Learned estimates of DFT results for possibly hypothetical materials (not calculations):

amorphous Nb21.9Si6.6La1.5O70.1
functional: ML-r²SCAN+rVV10
remark: a learned potential made the glass
modulus of elasticity in tension: 63 GPa

Hf2ZrO3N2 [Cmcm, No. 63]
functional: ML-r²SCAN
estimated energy gap: 3.6 eV

PrMg5 [P6/mmm], (20-21) surface
functional: ML-r²SCAN
surface formation energy: 0.9 J/m2

BaCu2O2(001) (I41/amd)/LiI(100) (Fm-3m) interface
functional: ML-r²SCAN+rVV10 with HSE06 band edges
valence-band offset (BaCu2O2 minus LiI): 0.9 eV

β-Ga2O3/β-Al1.5Ga0.5O3 on β-Al0.75In0.5Ga0.75O3(−201)
functional: an ML model of a dielectric-dependent hybrid+SOC
remark: this method failed a lab check
conduction-band offset (β-Al1.5Ga0.5O3 minus β-Ga2O3): 1.2 eV

Ca3GeO [Imma, No. 74], neutral O vacancy, O-rich
functional: ML-r²SCAN
energy of formation: 7.3 eV

La11Te8S8 [P-4, No. 81], (001) surface plane
functional: an ML model of the study of adsorption in HSE06 (starting from r²SCAN's structures)
E_ads of CO (HSE06): -0.7 eV

BiB12H12 [P31c, No. 159]
functional: ML-r²SCAN
effective mass of a hole (m*h): 3 m0

K3La3PuS8 [R-3m, No. 166]
functional: ML-r²SCAN+rVV10
CBM effective mass: 10 m0

TiB/β-Ga2O3(100) Schottky contact
functional: ML-r²SCAN
interfacial energy σ: -1.5 J/m2

SrZrO3(110) (Pm-3m) covered by Fe2B(101) (I4/mcm)
functional: ML-r²SCAN+rVV10 with HSE06 band edges
remark: this method failed a lab check
electron barrier height: 1.3 eV

CdHfTeO6 [Cmce], (100) surface
functional: ML-r²SCAN
valence band maximum below the vacuum level: 7.3 eV

RaTiP2S8 [P4/ncc, No. 130]
functional: ML-r²SCAN
CBM effective mass: 4 m0

Cr2Ag5Se6 [R-3m, No. 166], (01-15) surface plane
functional: ML-r²SCAN
workfunction: 5.4 eV

Ba6Ca5In2Si3O20 [Pna21]
functional: ML-r²SCAN
CBM effective mass: 0.5 m0

Pb3W2O9 [C2, No. 5], at 300 K
functional: ML-r²SCAN
lattice thermal conductivity without isotope scattering: 0.9 W/m·K

ML Bi2Se3 in contact with Zr(0001)
functional: ML-r²SCAN+rVV10
work of adhesion W_adh for rigid separation: 5.4 J/m2

Zr5ZnRu4 [P4/mmm, No. 123]
functional: ML-r²SCAN
E_f: -0.6 eV per atom

AgMg2AlS4 [I-42m, No. 121], (101) surface plane, from the bulk band edges
functional: ML-r²SCAN
valence band maximum below the vacuum level: 6.2 eV

monolayer WSSe (Se side down) on Os(10-10)
functional: ML-r²SCAN+rVV10 with HSE06 band edges
remark: this method failed a lab check
electron barrier height: 1.0 eV

Fm-3m CaF2(111) on I-42m Cu2HgSiTe4(110)
functional: ML-r²SCAN+rVV10 with HSE06 band edges
valence-band offset (CaF2 minus Cu2HgSiTe4): -5.1 eV

Ta4Ni3HgO14 [Imm2, No. 44]
functional: ML-r²SCAN
ε(0): 67

Cu16CdBe7SnGe7Te32 [Cm]
functional: ML-HSEsol
E_f: -0.2 eV per atom

BaSrSi4Ir6 [P-4m2]
functional: ML-r²SCAN
estimated energy gap: 0.0 eV